* (010)-oriented NiAs surface [Pbca]: ML-RPBE hydrogen adsorption energy calculated with the RPBE functional 0.0 eV
* (30-32)-oriented Ta₂Sn₂S₃O₁₂ surface [P-62m]: ML-RPBE nitrogen adsorption energy calculated with the RPBE functional 1.5 eV
* (01-12)-oriented BaNi₅Pt₄₂ surface [P-3m1]: an ML model of the study of adsorption in HSE06 (starting from r2SCAN's structures) HSE06 adsorption energy of CO -2.1 eV
* (10-1)-oriented Th₃TaSnWN₅ surface [C2/m]: ML-r2SCAN meta-GGA adsorption energy of OOH calculated with the r²SCAN functional 1.9 eV
* (221)-oriented Li₃Rh₅ surface [Cmmm]: an ML model of the study of adsorption in HSE06 (starting from r2SCAN's structures) adsorption energy E_ads of H at the HSE06 level -1.0 eV
* (101)-oriented NdVAu₂ surface [Pnma]: an ML model of the study of adsorption in HSE06+D4 (starting from r2SCAN's structures) energy change on hydrogen adsorption using the HSE06 hybrid functional with Grimme's D4 dispersion -0.7 eV
* (10-1)-oriented Pd₂CrTe₃ surface [P2₁/m]: an ML model of the study of adsorption in HSE06+D4 (starting from r2SCAN+rVV10's structures) energy change on sulfur adsorption using the HSE06 hybrid functional with Grimme's D4 dispersion 0.3 eV
* Ag3CF2 [Immm], (010) surface: an ML model of the study of adsorption in HSE06 (starting from r2SCAN+rVV10's structures) HSE06 adsorption energy of CO -0.2 eV